Surrogate-model predictions

Q: What does estimated HSE06 give for Hf in place of one Ga atom paired with a Li interstitial in zinc-blende GaAs?
A: The charge-neutral pair binding energy is -0.01 eV.

Task: estimate the ML-estimated HSE06 result for the Li_i-O_i pair in germanium.
Answer: energy gain upon Li_i(+1) + O_i(0) → Li_i–O_i(+1) 0.38 eV